A fitted model's guesses for possibly hypothetical materials

According to ML-HSE06, substitutional iodine on the sulfur site in arsenic trisulfide (As2S3) (space group P21/c, no. 14) (remark: further charges may be stable) has a (0/1−) thermodynamic transition level above the valence band edge of 2.11 eV.
At the ML-r2SCAN with HSE06 band edges level, O vacancy in SrP2O6 (space group P21) (remark: further charges may be stable) shows a (0/1−) thermodynamic transition level above the valence band edge of 6.06 eV.